Predictions of a model fitted to DFT for known or invented materials (not first-principles results).

Within ML-r2SCAN+U, As3Cr4O12P (Fmm2, orthorhombic) (T/K = 300) is found to have a kL (no isotope scattering) of 5 W/mK.